1. GaIn4La4B7O24 [R3m, rhombohedral]: ML-r2SCAN phonon cutoff frequency 1349 1/cm
2. HgTl3I5 [I4/mcm, tetragonal]: ML-r2SCAN+U+rVV10 phonon cutoff frequency 166 1/cm
3. Ca5As2O2 [Fmmm, orthorhombic]: ML-r2SCAN+rVV10 phonon cutoff frequency 524 1/cm
4. Ho3Na4Ge3O12I [P-43n, cubic]: ML-r2SCAN phonon cutoff frequency 861 1/cm
5. VSrO3Br [Pnma, orthorhombic]: ML-r2SCAN phonon cutoff frequency 1026 1/cm
6. ScP2O2N3 [P21/c]: ML-r2SCAN phonon cutoff frequency 1298 1/cm
7. MgGe3Br8 [R-3m, rhombohedral]: ML-r2SCAN+rVV10 phonon cutoff frequency 286 1/cm
8. Ta15V [Pm-3m, cubic]: ML-r2SCAN phonon cutoff frequency 198 1/cm
9. LiLaW2O8 (lithium lanthanum double tungstate) [P2/c, monoclinic]: ML-r2SCAN phonon cutoff frequency 942 1/cm
10. MoVOF9 [P21/c]: ML-r2SCAN+rVV10 phonon cutoff frequency 1110 1/cm
11. C6H9BrN4O [P-1, triclinic]: ML-r2SCAN phonon cutoff frequency 3512 1/cm
12. Er2Be2ThO7 [P-421m]: ML-r2SCAN phonon cutoff frequency 943 1/cm